Estimates, from a fitted model

Each compound, then its ML-estimated Debye θ [K]
Al5Ni2: 550
PtP: 270
SmGaO3: 510
Sb0.18O0.82: 310
Cl3N [Pnma]: 160
Y6Co23: 320
La2Ir2O7: 390
Y0.25O0.75Cr2Al10: 510